## 1L antimonene in contact with silver (110)
ML-r2SCAN+rVV10 results
unrelaxed separation energy per unit area: 0.91 J m⁻²